Estimates for ideal, clean interfaces

When LuPd(100) [Pm-3m] on La<sub>2</sub>BiO<sub>2</sub>(101) [I4/mmm] is calculated with ML-predicted r2SCAN+rVV10, the work of separation (WoS) is 2.22 J/m2. We ran ML-predicted r2SCAN+rVV10 on KCl(110) covered by Os(0001) (remark: this method failed a lab check: a work of adhesion's change between two substrates) and found that its interfacial cleavage energy is 0.58 J/m2. When Sr<sub>2</sub>Nb<sub>5</sub>O<sub>9</sub>(001) [P4/mmm] on Ca<sub>2</sub>Si(100) [Pnma] is calculated with ML-predicted r2SCAN+rVV10 (remark: this method failed a lab check: work of separation), the work of separation (WoS) is 1.82 J/m2. We ran ML-predicted r2SCAN+rVV10 on P63/mcm Hf5Si3(0001) on R-3m MgAl2Se4(0001) (remark: this method failed a lab check: work of separation) and found that its work of separation (WoS) is 0.78 J/m2. When Ni<sub>3</sub>B(010) [Pnma] on Ti(10-11) [P6<sub>3</sub>/mmc] is calculated with ML-predicted r2SCAN+rVV10, the work of separation (WoS) is 5.6 J/m2. We ran ML-predicted r2SCAN+rVV10 on ThS<sub>2</sub>(001) [Pnma] on Ca<sub>2</sub>PI(0001) [R-3m] and found that its work of separation (WoS) is 0.49 J/m2. When MoO<sub>2</sub>(10-1) [P2<sub>1</sub>/c] on Na<sub>3</sub>As(0001) [P6<sub>3</sub>/mmc] is calculated with ML-predicted r2SCAN+rVV10 (remark: this method failed a lab check: work of separation), the work of separation (WoS) is 0.83 J/m2. We ran ML-predicted r2SCAN+rVV10 on Ta-ended Ta<sub>2</sub>B(001) covered by Pt(001) (remark: this method has passed no lab check, and failed one on pairs that react) and found that its interfacial cleavage energy is 6.32 J/m2. When LaZn<sub>5</sub>(0001) [P6/mmm] on Co<sub>2</sub>MnGe(100) [Fm-3m] is calculated with ML-predicted r2SCAN+rVV10, the work of separation (WoS) is 3.71 J/m2. We ran ML-predicted r2SCAN+rVV10 on P42/mnm Ti2N(110) on P63/mmc Zr(0001) and found that its work of separation (WoS) is 3.57 J/m2. When Ta(110) [Im-3m] on SrTl(100) [Pm-3m] is calculated with ML-predicted r2SCAN+rVV10, the work of separation (WoS) is 2.4 J/m2. We ran ML-predicted r2SCAN+rVV10 on PtTe(0001) [R-3m] on Hf(10-10) [P6<sub>3</sub>/mmc] and found that its work of separation (WoS) is 2.27 J/m2.